Learned estimates of DFT results for materials that may not exist (not simulated directly)

| Crystal | Theory | Remark | Interface separation energy [J/m2] |
|---|---|---|---|
| Cu₂ZnGeTe₄ (001)/YMg (110) interface, lattice match 3 | ML-r2SCAN+rVV10 | this method failed a lab check | 2.20 |